- NbTcTe$_4$ in Pmma, temperature: 300: ML-r²SCAN+rVV10 κ$_L$ (avg., isotopically pure, 300 K, r2SCAN-BTE) 13.1 W m-1 K-1
- ordered Cs$_{0.5}$Li$_{1.5}$Te in C2/m, at 300 K: ML-r2SCAN phonon thermal conductivity of the isotopically pure crystal 1.06 W m-1 K-1
- Bi$_2$Ga$_4$S$_9$ in P-3c1, at 300 K: ML-r2SCAN phonon thermal conductivity of the isotopically pure crystal 1.34 W m-1 K-1
- 3c-Fe$_7$Se$_8$, at 300 K: ML-r2SCAN phonon thermal conductivity of the isotopically pure crystal 1.02 W m-1 K-1
- Li3AcGeSbAs2 in P-3m1, at 300 K: ML-r2SCAN phonon thermal conductivity of the isotopically pure crystal 3.03 W m-1 K-1
- K$_4$Tl$_8$La$_4$SeS$_{11}$ in Pm: ML-r²SCAN+rVV10 κ$_L$ (avg., isotopically pure, 300 K, r2SCAN-BTE) 0.67 W m-1 K-1
- Ra$_2$MnSn$_2$O$_8$ in C2/m, at 300 K: ML-r²SCAN+U phonon thermal conductivity of the isotopically pure crystal 7.4 W m-1 K-1
- SrSeO$_3$ in P2$_1$/c, at 300 K: ML-r2SCAN phonon thermal conductivity of the isotopically pure crystal 2.41 W m-1 K-1
- SiSeO4 in I4/mmm, at 300 K: ML-r²SCAN+U phonon thermal conductivity of the isotopically pure crystal 6.8 W m-1 K-1
- BaReO$_4$ in I4$_1$/a, temperature: 300: ML-r2SCAN κ$_L$ (avg., isotopically pure, 300 K, r2SCAN-BTE) 1.59 W m-1 K-1
- In3FeGaS7 in P63, at 300 K: ML-r2SCAN phonon thermal conductivity of the isotopically pure crystal 1.21 W m-1 K-1
- Be4SiBiAs3Se5S in P-1, at 300 K: ML-r2SCAN phonon thermal conductivity of the isotopically pure crystal 7.5 W m-1 K-1
- RaCuGe$_3$O$_8$ in P-1, at 300 K: ML-r2SCAN phonon thermal conductivity of the isotopically pure crystal 2.43 W m-1 K-1
- ordered Zn$_{0.5}$Cd$_{0.5}$S in P1, temperature: 300: ML-r2SCAN κ$_L$ (avg., isotopically pure, 300 K, r2SCAN-BTE) 8.9 W m-1 K-1
- TiZn$_2$Ag$_4$GeO$_8$ in P2$_1$/m, temperature: 300: ML-r2SCAN κ$_L$ (avg., isotopically pure, 300 K, r2SCAN-BTE) 4.6 W m-1 K-1
- Si$_6$B$_5$AsN$_{12}$ in P2$_1$/c, at 300 K: ML-r2SCAN phonon thermal conductivity of the isotopically pure crystal 66 W m-1 K-1